Surrogate-model predictions

ML-estimated r²SCAN+rVV10 gives a film of cubic rhodium silicide (110) on cubic NbIr3(110) a work of separation of 4.7 J/m2.

ML-estimated r²SCAN+rVV10 predicts that a film of rhombohedral MgB9N(0001) on cubic lithium antimonide (111) has a work of separation of 0.8 J/m2.

ML-estimated r²SCAN+rVV10 gives a film of trigonal CaZn2As2(10-11) on orthorhombic zinc silicon nitride (100) a work of separation of 1.2 J/m2.

ML-estimated r²SCAN+rVV10 predicts that Pnma Pd3B(001) on P-4m2 Ga2AsP(100) [zincblende (110)] (remark: this method failed a lab check: work of separation) has a work of separation of 2 J/m2.

ML-estimated r²SCAN+rVV10 gives a film of trigonal Mg4Ta2O9(0001) on trigonal beryllium fluoride (10-10) a work of separation of 1.3 J/m2.

ML-estimated r²SCAN+rVV10 predicts that a film of cubic LiZn(111) on cubic carbon(111) (remark: this method failed a lab check: work of separation) has a work of separation of 3 J/m2.

ML-estimated r²SCAN+rVV10 gives R-3m Pt2Te3(0001) on P63/mmc TaS2(0001) a work of separation of 0.4 J/m2.

ML-estimated r²SCAN+rVV10 gives a film of cubic niobium iron antimonide (110) on hexagonal tungsten diselenide (0001) a work of separation of 0.6 J/m2.

ML-estimated r²SCAN+rVV10 gives a film of orthorhombic cobalt sulfarsenide (010) on tetragonal strontium molybdate (001) a work of separation of 1 J/m2.

ML-estimated r²SCAN+rVV10 predicts that a film of tetragonal BaCu2O2(100) on hexagonal tungsten diselenide (0001) has a work of separation of 0.6 J/m2.

ML-estimated r²SCAN+rVV10 predicts that Fm-3m RbH(110) on I4/mmm Ba2SnO4(001) has a work of separation of 0.5 J/m2.

ML-estimated r²SCAN+rVV10 predicts that a film of orthorhombic strontium pyroniobate (010) on tetragonal cadmium tin phosphide (100) has a work of separation of 0.2 J/m2.

ML-estimated r²SCAN+rVV10 predicts that a film of rhombohedral diyttrium carbide (10-14) on tetragonal ditantalum boride (001) has a work of separation of 2.7 J/m2.

ML-estimated r²SCAN+rVV10 predicts that a film of orthorhombic Ir2Si(001) on cubic thorium monotelluride (110) has a work of separation of 3.6 J/m2.

ML-estimated r²SCAN+rVV10 predicts that a film of tungsten(110) (Im-3m) on orthorhombic SrNbO3(101) has a work of separation of 2.7 J/m2.

ML-estimated r²SCAN+rVV10 gives a film of hexagonal Pd2Ge(10-10) on cubic LaNi2(110) a work of separation of 3.1 J/m2.

ML-estimated r²SCAN+rVV10 gives a film of cubic rhodium(100) on cubic cobalt(II) oxide (100) (remark: this method failed a lab check: work of separation) a work of separation of 1.8 J/m2.

ML-estimated r²SCAN+rVV10 gives a film of tantalum nitride (10-10) (P-62m) on rhombohedral Ba2BiSbO6(10-11) (remark: this method failed a lab check: work of separation) a work of separation of 3.1 J/m2.

ML-estimated r²SCAN+rVV10 gives a film of hexagonal zirconium(0001) on tetragonal V3B2(100) a work of separation of 5.1 J/m2.

ML-estimated r²SCAN+rVV10 predicts that a film of trigonal silica(10-10) on orthorhombic disilicon dinitride oxide (100) has a work of separation of 5.6 J/m2.

ML-estimated r²SCAN+rVV10 gives Fm-3m NbC(100) on Pmn21 TaIrTe4(001) a work of separation of 0.7 J/m2.

ML-estimated r²SCAN+rVV10 gives beryllium(0001)/Hf-terminated orthorhombic perovskite-type strontium hafnate (101) (remark: this method failed a lab check: a work of adhesion's change between two substrates) a work of separation of 1.3 J/m2.

ML-estimated r²SCAN+rVV10 predicts that a film of tetragonal Zr5Te4(110) on cubic iridium(100) has a work of separation of 2.9 J/m2.

ML-estimated r²SCAN+rVV10 gives a film of tetragonal Mo3B2(100) on monoclinic PrCuS2(001) (remark: this method failed a lab check: work of separation) a work of separation of 2.3 J/m2.